Formula & Space group & System & Theory & Result \\
\hline
MgSb$_4$Se$_7$ & P$\bar{3}$m1 & absolute temperature 300 K & ML-r²SCAN+rVV10 & lattice thermal conductivity κ$_{pure}$ of isotopically pure material 1.41 W/(m·K) \\
ScRhTe & F-43m & - & ML-r2SCAN & Tr(κ$_L$)/3 of the isotopically pure material at 300 K (BTE, r2SCAN functional) 13.8 W/(m·K) \\
YPO4 & I41/amd & - & ML-r2SCAN & Tr(κ$_L$)/3 of the isotopically pure material at 300 K (BTE, r2SCAN functional) 17.6 W/(m·K) \\
sodium lutetium fluoride & P3 & absolute temperature 300 K & ML-r2SCAN & lattice thermal conductivity κ$_{pure}$ of isotopically pure material 2.26 W/(m·K) \\
Al$_2$Ga$_2$InSb$_5$ & Pc & temperature: 300 & ML-r2SCAN & Tr(κ$_L$)/3 of the isotopically pure material at 300 K (BTE, r2SCAN functional) 16.7 W/(m·K) \\
Li$_6$S$_8$SnW & P6$_3$mc & absolute temperature 300 K & ML-r2SCAN & lattice thermal conductivity κ$_{pure}$ of isotopically pure material 3.08 W/(m·K) \\
AlAs$_2$K$_2$Na & Ibam & - & ML-r2SCAN & Tr(κ$_L$)/3 of the isotopically pure material at 300 K (BTE, r2SCAN functional) 2.27 W/(m·K) \\
AgGaMg$_2$O$_4$ & I$\bar{4}$2m & absolute temperature 300 K & ML-r2SCAN & lattice thermal conductivity κ$_{pure}$ of isotopically pure material 6.2 W/(m·K) \\
lead scandium niobate & P$\bar{3}$m1 & absolute temperature 300 K & ML-r²SCAN+U & lattice thermal conductivity κ$_{pure}$ of isotopically pure material 1.47 W/(m·K) \\
sodium magnesium phosphate & Pnma & absolute temperature 300 K & ML-r2SCAN & lattice thermal conductivity κ$_{pure}$ of isotopically pure material 5.1 W/(m·K) \\
K$_3$Na$_3$Np$_2$S$_{12}$Sc$_4$ & C2/m & - & ML-r²SCAN+rVV10 & Tr(κ$_L$)/3 of the isotopically pure material at 300 K (BTE, r2SCAN functional) 2.85 W/(m·K) \\
B$_{36}$N$_{36}$Ni & C2/m & temperature: 300 & ML-r2SCAN & Tr(κ$_L$)/3 of the isotopically pure material at 300 K (BTE, r2SCAN functional) 89 W/(m·K) \\